Estimates from a network trained on simulations (not simulated directly).

1. NaGeAs in P63/m: ML-HSE ε_∞ 9.2
2. La2CuPtO6 in P21/c: ML-r²SCAN ε_∞ 7.17
3. BaMg3Ti4O12 in R-3: ML-r²SCAN ε_∞ (r2SCAN) 4.65
4. Ba3Ge2S2 in P2/c: ML-HSE06, on the structure from r²SCAN+rVV10 optical dielectric constant ε_∞ calculated with HSE06 6.92